Neural-network predictions for possibly hypothetical materials (not calculations).

Task: estimate the ML-r2SCAN result for PuMg3Np2Sc12N9 (P-62m).
Answer: plasma frequency 1.58 eV

Task: estimate the ML-r2SCAN+rVV10 result for the GaSe monolayer/Sb(01-12) interface.
Answer: unrelaxed work of separation 0.29 J/m²

Q: What does ML-r2SCAN+rVV10 give for the (111) surface of Al2GaGeTe3S (P-1)?
A: The ionization energy is 5.29 eV.

Q: What does ML-r2SCAN+rVV10 give for orthorhombic PtF4(010) on top of orthorhombic ScAlO3(001) (remark: this method failed a lab check)?
A: The work of separation is 2.03 J/m².

Q: What does ML-HSE06+SOC give for the MgS1−xSex (x = 0.5)/MgSe heterojunction, pseudomorphic on InAs0.0625P0.9375(110) (remark: this method failed a lab check)?
A: The hole barrier from the first layer into the second is -0.17 eV.

Task: estimate the ML-r2SCAN+rVV10 with HSE06 band edges result for In on Se's site in AgInSe2 (I-42d) (in the growth that favours it most) (remark: further charges may be stable).
Answer: formation energy with Fermi level in mid gap 2.36 eV

Task: estimate the ML-HSE06 result for the (10-10) surface of KBiF6 (R-3) (from the bulk band edges).
Answer: ionization energy 11.63 eV

Task: estimate the ML-r2SCAN+rVV10 result for Pb(001) on ScPO4(100) (zircon structure) (remark: this method failed a lab check).
Answer: work of separation 0.35 J/m²

Q: What does ML-r2SCAN give for Sr2ZnSe3 (Pnma) (at 300 K)?
A: The isotopically pure lattice thermal conductivity is 1.53 W/(m K).

Q: What does ML-r2SCAN give for the Ag–Pd antisite pair in BaPd2Ag10 (Fmmm) (charge: 0)?
A: The energy to exchange two nearby atoms is -0.06 eV.

Task: estimate the ML-r2SCAN result for a dilute Te solute in Ir (Fm-3m).
Answer: heat of solution from its element 2.58 eV

Task: estimate the ML-r2SCAN result for Mg4Cu7P6 (P63mc).
Answer: formation energy -0.37 eV/atom

Q: What does ML-r2SCAN+rVV10 give for bcc Na(100) on top of orthorhombic W2C(010) (remark: this method failed a lab check)?
A: The work of separation is 1.73 J/m².

Task: estimate the ML-r2SCAN with HSE06 band edges result for the Pt2Ga3/ZnO(10-10) interface (remark: this method failed a lab check).
Answer: electron barrier 0.03 eV

Q: What does ML-r2SCAN+rVV10 give for orthorhombic ZnSiN2(010) on top of fcc Cu(110), coincidence cell 3 (remark: this method failed a lab check)?
A: The work of separation is 2.10 J/m².

Task: estimate the ML-r2SCAN+rVV10 with HSE06 band edges result for the HfS2 monolayer/NbSe2 interface (remark: this method failed a lab check).
Answer: electron barrier 0.83 eV

Q: What does an ML model of a learned potential give for amorphous 65.8SiO2–19.5La2O3–14.8Sc2O3 (mol%)?
A: The density is 3.96 g/cm³.

Task: estimate the ML-r2SCAN+D3 result for amorphous Ga12As2Te78Se8 (remark: a learned potential made the glass).
Answer: predicted gap without tail states 0.90 eV

Q: What does ML-rev-vdW-DF2 give for Ge3Si2Sb (C2/m)?
A: The predicted band gap is 0.07 eV.

Task: estimate the ML model of a dielectric-dependent hybrid+SOC result for the β-(AlxIn1−x)2O3 (x = 0.75)/β-AlGaO3 heterojunction, pseudomorphic on β-In0.25Ga1.75O3(−201) (remark: this method failed a lab check).
Answer: electron barrier from the first layer into the second -0.25 eV

Task: estimate the ML-r2SCAN result for the Mo2C/Si(110) interface, with Sb segregation.
Answer: interface energy 1.23 J/m²

Q: What does ML-HSE06+SOC give for the In0.1875Al0.125Ga0.6875As0.625P0.375/AlAs1−xPx (x = 0.0625) heterojunction, pseudomorphic on In0.125Ga0.875P(001) (remark: this method failed a lab check)?
A: The electron barrier from the first layer into the second is -0.38 eV.

Q: What does an ML model of a dielectric-dependent hybrid+SOC give for the β-(AlxGa1−x)2O3 (x = 0.125)/β-InGaSe3 heterojunction, pseudomorphic on β-Ga2O3(−201) (remark: this method failed a lab check)?
A: The hole barrier from the first layer into the second is -0.73 eV.

Task: estimate the ML-RPBE result for MnFeNiSi(103) (I-4m2).
Answer: adsorption energy of H by RPBE -0.61 eV